# Machine-learning estimates for possibly hypothetical materials (not calculations)

Within ML-r2SCAN+U, KMnF3 (space group Pm-3m) (at 300 K) is found to have a frequency below which heat is carried (50%) of 123 cm-1.

I4Lu4SSe3 (space group Fmm2, No. 42) (at 300 kelvin) was studied in ML-r2SCAN+rVV10, where its frequency below which heat is carried (50%) equals 31.7 cm-1.

Within ML-r2SCAN meta-GGA, Ho3PuS6 (space group P21/m, No. 11) (at 300 kelvin) is found to have a frequency below which heat is carried (50%) of 39.4 cm-1.

Within ML-r2SCAN+rVV10, Sr3Ca3C4P2 (space group P-62m) (at 300 K) is found to have a frequency below which heat is carried (50%) of 60.7 cm-1.